Ni2ZnO3 in Ibam, (100) surface by ML-r²SCAN+U -> surface formation energy 1.04 J m-2
Mg5SeS4 in I4/mmm, S vacancy by ML-r²SCAN with HSE06 band edges (remark: further charges may be stable) -> charge-state transition level (0/+) referenced to the VBM 2.53 eV
LaGaO3 in Pnma, La migration by the vacancy mechanism, charge: 3, path: the easiest by ML-HSE06 on a learned potential's paths -> migration barrier 3.52 eV
Ba2SnO4 in Pbam, interstitial Sn by ML-DD-RSH-CAM (remark: further charges may be stable) -> charge-state transition level (0/+) referenced to the VBM 4.20 eV
film of HgCdTe2(100) [P-4m2] [zincblende (110)] on BaBr2(001) [Pnma] by ML-r²SCAN+rVV10 (remark: this method failed a lab check) -> ideal work of separation 0.29 J m-2
Ta3B4 contact on AlN(0001) by ML-r²SCAN -> interfacial energy σ 2.70 J m-2
a-Si0.9In0.1O1.95 deposited on 4H-SiC by ML-r²SCAN with hybrid band edges (remark: a learned potential made the glass; this method failed a lab check) -> conduction band step from 4H-SiC to Si0.9In0.1O1.95 1.57 eV
LuNb2O8Rb3 in P-3m1 by ML-r²SCAN -> conduction-band effective mass 0.90 m₀
Zr3In contact on GaN(0001) by ML-r²SCAN with HSE06 band edges (remark: this method failed a lab check) -> Schottky barrier to the conduction band 0.91 eV
CrHfHgS4 in Imma by ML-r²SCAN -> modulus of elasticity in shear 22.6 GPa
ZnGeP2(100) [I-42d] deposited on SiO2(10-10) [P3_221], coincidence cell 2 by ML-r²SCAN+rVV10 with HSE06 band edges -> valence band step from SiO2 to ZnGeP2 3.77 eV
C2Ga2Ti3 in P-3m1, (0001) facet by ML-r²SCAN -> electron work function 4.36 eV